Cl3Pr3S7Si2 (P2_1, no. 4), at T = 300 K by ML-DFT (r2SCAN) -> percentage of κ_lat carried by phonon coherences 19.2
Ba2Ca2TiO6 (P-1), at 300 K by ML-DFT (r2SCAN) -> percentage of κ_lat carried by phonon coherences 20.9